Estimated by a model fitted to DFT

Crystal; Space group; System; Functional; Remark; Result
α-Al2O3; -; Ge on Al's site next to Lu on Al's site; ML-estimated HSE06; -; fixed-charge binding energy for Ge_Al(-3) + Lu_Al(0) → Ge_Al–Lu_Al(-3) 0.92 eV
wurtzite GaN; P63mc; extra Cl atom between lattice sites directly beside the Cr_i defect; estimated HSE06; -; defect-pair binding energy for Cl_i(0) + Cr_i(+1) → Cl_i–Cr_i(+1) 1.13 eV
monoclinic ZrO2; -; copper replacing a zirconium atom paired with an oxygen interstitial; surrogate HSE06; -; energy gain upon Cu_Zr(0) + O_i(0) → Cu_Zr–O_i(0) 1.44 eV
rutile TiO2; P42/mnm; nearest-neighbour pair of the Be_i defect and Fe at an interstitial site; surrogate HSE06; shallow levels aren't counted; +5/+4 level, VBM-referenced 0.9 eV
CuAu-I ordered InGaAs2; -; B occupying one Ga site immediately neighbouring substitutional C on the As site, an ordered alloy; surrogate HSE06; -; neutral binding energy -0.36 eV
zinc-blende GaAs; -; Cr at an interstitial site paired with a single Mg atom replacing Ga at nearest-neighbour distance; ML-HSE06; -; binding energy (positive if they attract) (between neutral defects) 1.55 eV
diamond; -; interstitial Bi atoms [+3]; ML-estimated HSE06; -; long-range migration barrier 4.92 eV
bulk hexagonal BN; -; nearest-neighbor pair of an extra, interstitial Cl atom and As at a B site; surrogate HSE06; -; binding energy (attraction positive) for As_B(+2) + Cl_i(+1) → As_B–Cl_i(+3) -1.74 eV
GeO2; P3121; +3 state of Nb atom at an interstitial site, α-quartz; ML-r2SCAN; -; hopping barrier for long-range diffusion 1.17 eV
zinc-blende GaSb; -; La in interstitial configuration, q = +3; ML-estimated r2SCAN; -; migration enthalpy 1.35 eV
zinc-blende InP; -; Be on In's site next to interstitial P; ML-HSE06; -; charge-conserving binding energy for Be_In(-1) + P_i(+3) → Be_In–P_i(+2) 1.84 eV
cubic Sc2O3; Ia-3; Al_Sc substitutional defect paired with a single P atom replacing O at nearest-neighbour distance; ML-HSE06; -; binding energy (positive if they attract) (Al_Sc(0) + P_O(+3) → Al_Sc–P_O(+3)) 1.77 eV
monoclinic Ga2O3; -; complex of Zn occupying one Ga site and the Sc-on-Ga substitution at nearest-neighbour separation; ML-estimated HSE06; -; binding energy (positive if they attract) (Fermi level at the host's own trapped hole's level) 0.05 eV
crystalline InGaZnO4, with Ga and Zn ordered in rows; -; complex of Hf in place of one Zn atom and Sn on the In site; ML-estimated HSE06; -; binding energy with pair and constituents neutral -0.5 eV
cubic BAs; F-43m; complex of a Si atom occupying an As site and a Li interstitial; ML-HSE06; -; binding energy with the Fermi level at the valence band's top 0.65 eV
HfZrO4; Pc; Mn at a site normally held by Zr adjacent to Ti on the Zr sublattice, an ordered alloy; ML-predicted HSE06; -; binding energy (positive if they attract) (Fermi level at the conduction band's bottom) -0.75 eV
low quartz (SiO2); -; Ca on the Si sublattice with the H_i defect as its nearest neighbour; ML-estimated HSE06; shallow levels aren't counted; position of the -1/-3 level above the VBM 7.53 eV
polar orthorhombic HfO2; -; B on Hf's site next to Si on Hf's site; estimated HSE06; shallow levels aren't counted; 0/-1 level, VBM-referenced 1.23 eV
Si-I; -; pair made of a silicon vacancy and an interstitial vanadium atom; ML-predicted DFT-HSE06; shallow levels aren't counted; charge-state transition level (0/-) referenced to the VBM 0.76 eV
tetragonal SrTiO3; -; Be on Sr's site next to P on Ti's site; surrogate HSE06; -; complex binding energy with E_F at the host's own trapped hole's level 0.37 eV
In2O3; Ia-3; interstitial W diffusion, bixbyite, charge +2; ML-estimated r2SCAN; -; long-range migration barrier 1.76 eV
rhombohedral LaAlO3; -; Ta substituting for Al directly beside Ta at a site normally held by Al; ML-predicted HSE06; -; binding energy (attraction positive) for Ta_Al(+2) + Ta_Al(+2) → Ta_Al–Ta_Al(+4) -0.41 eV
C54 TiSi2; -; Mg_Si–V_Si pair; ML-r2SCAN; -; migration barrier 1.17 eV
β-Si3N4; P63/m; V_N-Li_i pair; ML-HSE06; -; binding energy, neutral complex from neutral partners 4.19 eV